Machine-learning estimates, not calculations

compound & theory & remark & W$_{sep}$ [J m⁻²] \\
\hline
CaGeN$_{2}$(110) [I$\bar{4}$2d]/CdSe(11$\bar{2}$0) [P6$_{3}$mc] & ML-estimated r²SCAN+rVV10 & - & 0.89 \\
Co(0001) coating on Ni$_{2}$Si(210) (Co2Si type) & ML-estimated r²SCAN+rVV10 & this method has passed no lab check, and failed one on pairs that react & 4.42 \\
ZrB$_{2}$(0001) [P6/mmm]/Mo(110) [Im$\bar{3}$m] & ML-estimated r²SCAN+rVV10 & - & 5.81 \\
NbC(100) [Fm$\bar{3}$m]/HfGeO$_{4}$(001) [I4$_{1}$/a] & ML-estimated r²SCAN+rVV10 & this method failed a lab check: work of separation & 0.79 \\
I4/mcm Zr2Si(001) on I4/mmm Ba2ZrO4(001) & ML-estimated r²SCAN+rVV10 & this method failed a lab check: work of separation & 1.33 \\
Fm-3m Co2MnSi(110) on Fm-3m Au(110) & ML-estimated r²SCAN+rVV10 & - & 3.03 \\
Pd(111) coating on MgWO$_{4}$(010) (wolframite type) & ML-estimated r²SCAN+rVV10 & this method failed a lab check: a work of adhesion's change between two substrates & 0.89 \\
HoTl(110) [Pm$\bar{3}$m]/Ti$_{3}$O(10$\bar{1}$0) [P$\bar{3}$1c] & ML-estimated r²SCAN+rVV10 & - & 2.72 \\
Ir(111) coating on Si$_{3}$N$_{4}$(10$\bar{1}$0) (β-silicon nitride structure) & ML-estimated r²SCAN+rVV10 & this method failed its lab check & 2.42 \\
I4/mmm Ca2ZnN2(001) on F-43m ScNiSb(110) & ML-estimated r²SCAN+rVV10 & - & 1.19 \\
MgAg(110) [Pm$\bar{3}$m]/CuGaSe$_{2}$(101) [I$\bar{4}$2d] & ML-estimated r²SCAN+rVV10 & this method failed a lab check: work of separation & 1.09 \\
YSi$_{2}$(103) [I4$_{1}$/amd]/ZnAs$_{2}$(010) [P2$_{1}$/c] & ML-estimated r²SCAN+rVV10 & this method failed a lab check: work of separation & 0.69 \\
V$_{3}$B$_{4}$(110) [Immm]/Sb(0001) [R$\bar{3}$m] & ML-estimated r²SCAN+rVV10 & - & 1.58 \\
CsF(100) [Fm$\bar{3}$m]/InSe(0001) [R3m] & ML-estimated r²SCAN+rVV10 & - & 0.17 \\
P-62m Pt2Ge(10-10) on C2/m Ca3V2O8(100) & ML-estimated r²SCAN+rVV10 & this method failed a lab check: work of separation & 0.96 \\
Ta$_{3}$B$_{2}$(111) [P4/mbm]/AgInS$_{2}$(110) [I$\bar{4}$2d] & ML-estimated r²SCAN+rVV10 & this method failed a lab check: work of separation & 2.84 \\
Fm-3m Ag(111) on Fm-3m NiSi2(111) & ML-estimated r²SCAN+rVV10 & - & 1.99 \\
AgGaTe$_{2}$(110) [I$\bar{4}$2d]/MgS(100) [Fm$\bar{3}$m] & ML-estimated r²SCAN+rVV10 & - & 0.23 \\
Co(0001) coating on B-terminated NbB$_{2}$(0001) (aluminium diboride type) & ML-estimated r²SCAN+rVV10 & this method has passed no lab check, and failed one on pairs that react & 4.7 \\
Sb(0001) coating on Ta$_{2}$Si(112) (CuAl2 type) & ML-estimated r²SCAN+rVV10 & this method has passed no lab check, and failed one on pairs that react & 1.58 \\
CuZn(110) coating on AlF$_{3}$(01$\bar{1}$2) (rhombohedral trifluoride type) & ML-estimated r²SCAN+rVV10 & this method failed a lab check: a work of adhesion's change between two substrates & 0.28 \\
Fe(110) coating on IrO$_{2}$(101) (rutile type) & ML-estimated r²SCAN+rVV10 & this method has passed no lab check, and failed one on pairs that react & 4.08 \\
BeS(110) [F$\bar{4}$3m]/Mg$_{2}$GeO$_{4}$(110) [Fd$\bar{3}$m] & ML-estimated r²SCAN+rVV10 & - & 1.41 \\
Ti$_{2}$AlN(0001) [P6$_{3}$/mmc]/SnSe(111) [Cmcm] & ML-estimated r²SCAN+rVV10 & this method failed a lab check: work of separation & 3.4 \\